Estimates, from a fitted model

Table. ML-estimated bulk modulus [gigapascals].
Si₀.₇₅Hf₀.₂₅S₂: 20.2
Sn₀.₇₆Ge₀.₁₉Se: 33.0
Mo₃Pt₂N: 376
NaSb₂: 23.4
MoGa₂O₆: 179
Zr2BN (P63/mmc): 209
MnSrSi₃: 78
Pd₃In₃V₆ErS₂₄: 32.0
C0.9975Co0.0025: 439
MnBaH₉: 27.2
TmRbSCl₂O₃: 21.9
Al₂MnTe₄: 32.7
cubic In₂Te₂Se (F4̄3m): 27.5
In₆La: 52
FeZn₆Si₃I₂O₁₈: 91
tetragonal Cr₈P (P4₂/mnm): 174
SrNaCl₃: 26.5
Ti₃Si₀.₅₅Ge₀.₄₅C₂: 172
ScMg2Ni9 (R-3m): 146
ZnAlB: 114
InGe2: 59
Ni₀.₀₈Ru₀.₉₂PbO₃: 158
trigonal Na₂TeF₆ (P3̄m1): 27.1
CrAsS: 60
LiFeSiO4: 115
Fe₁.₇Mg₀.₃SiO₄: 148
Ge6I2O: 24.6
Ti4C: 139
Na₂MgSi₂O₆: 75
TeGe2S: 38.7
CrGe₂: 118
Co₂Tl₁₃TbTe₁₀: 27.3